These calculated values have been blurred a little, so none is exact

- bixbyite Y2O3, Ru(i) in the +2 charge state: approximate r2SCAN (remark: At the highest saddle the closed shell isn't the lowest electronic state; If the spin changes on the way, to 2 unpaired electrons, the barrier in r2SCAN could be as low as 3.00 eV; If the spin changes on the way, to 2 unpaired electrons, the barrier in HSE06 could be as low as 3.08 eV; If the spin changes on the way, to 4 unpaired electrons, the barrier in r2SCAN in the smaller cell could be as low as 3.35 eV) rate-limiting migration barrier (in all three dimensions) 3.87 eV
- YOF, -3 state of B substituting Y and migrating via a Y vacancy, rhombohedral: approximate r2SCAN (remark: The lowest form's or the saddle's largest moves, in the smaller cell and then in HSE06, add up to over 0.8 Å, so HSE06's value is less sure) energy barrier for diffusion (excluding formation) (within the (0 0 1) plane) 2.89 eV
- hafnon, HfSiO4, Al on interstitial sites, q = +1: approximate HSE06 long-range migration barrier (in all three dimensions) 1.45 eV
- GaAs [F-43m], W(i) with charge +2, zinc-blende, unpaired electrons: 2: approximate r2SCAN (remark: The search reached its limit of time before it had tried every likely hop, so a lower path is likelier than usual; If the spin changes on the way, to 4 unpaired electrons, the barrier in r2SCAN could be as low as 1.17 eV; If the spin changes on the way, to 4 unpaired electrons, the barrier in HSE06 could be as low as 1.24 eV) energy barrier for diffusion (excluding formation) (in all three dimensions) 1.72 eV